Task: estimate the ML-HSE06 result for Cd2NiNbO6 in P42/mmc, #131.
Answer: estimated band-gap energy 1.5 eV

Q: What does ML-r2SCAN+rVV10 give for orthorhombic Ca3AsN(100) with a cubic ScF3(110) overlayer (remark: this method failed a lab check)?
A: The W_sep is 1.3 J m-2.

Task: estimate the ML-DD-RSH-CAM result for In on Cd's site in Cu2CdGeSe3S in Cm (remark: further charges may be stable).
Answer: E(+1/0) - E_VBM 1.4 eV

Q: What does an ML model of the study of adsorption in HSE06 (starting from r2SCAN+rVV10's structures) give for the PdBiGe2Nb2Sb3(100) surface in P21/c, #14?
A: The energy of adsorption of CO from the Heyd–Scuseria–Ernzerhof (HSE06) functional is -0.9 eV.

Q: What does ML-r2SCAN give for ZrScTi3N3F8 in R3m, #160?
A: The plasma frequency ωp is 1.6 eV.

Task: estimate the ML-r2SCAN result for Ba3ZnSb2O9 in P-3m1 (at 300 K).
Answer: kL (no isotope scattering) 4 W/(m·K)

Q: What does ML-r2SCAN give for Y5Co3 in I4/mcm, #140?
A: The shear modulus μ is 18 GPa.

Q: What does ML-HSE06 give for ordered Ba3.5Sr0.5Pd3TiO12 in Cm, #8?
A: The estimated band-gap energy is 2.5 eV.